Estimated by a model fitted to DFT

β-Ga2O3 (C2/m), Ca on Ga's site next to interstitial Na by estimated HSE06 (remark: shallow levels aren't counted) → (+/0) charge transition level above the VBM 0.5 eV
orthorhombic Si₂N₂O, Wᵢ migration, charge state 0 by ML-predicted HSE06 → migration barrier 1.05 eV
sapphire (Al₂O₃), vacancy–Sc defect pair (V_O–Sc_Al) by surrogate HSE06 (remark: shallow levels aren't counted) → (2−/3−) charge transition level below the CBM 0.21 eV
beta-Si₃N₄, Y–Ti defect pair (Y_Si–Ti_Si) by ML-predicted HSE06 → binding energy (neutral defects, positive if bound) 0.25 eV